According to ML-r²SCAN+U, a neutral O vacancy in HMg2NiO4 (C2/m) (O-rich) has a formation enthalpy of 1.73 eV.